Machine-learning estimates, not calculations

Within estimated DFT-HSE06, the complex formed by vanadium replacing Si and Ga replacing Si in 4H-SiC is found to have a binding energy (positive if they attract) (Fermi level at the valence band's top) of 0.39 eV.